Estimates for ideal, clean interfaces

Task: estimate the ML-estimated r2SCAN+rVV10 result for orthorhombic Nb2B3(010) on top of tetragonal ZrAl3(001).
Answer: work of separation 3.58 J/m²

Q: What does ML-estimated r2SCAN+rVV10 give for TaN-terminated ε-TaN-type TaN(11−21) with an Al(001) overlayer (remark: this method has passed no lab check, and failed one on pairs that react)?
A: The work of separation is 2.49 J/m².